# Properties predicted by machine learning for known or invented materials (not simulated directly)

[ML-r2SCAN] Sc3Hf on amorphous ZrO2 (remark: a learned potential made the glass; this method failed a lab check): effective work function (EWF) = 3.60 eV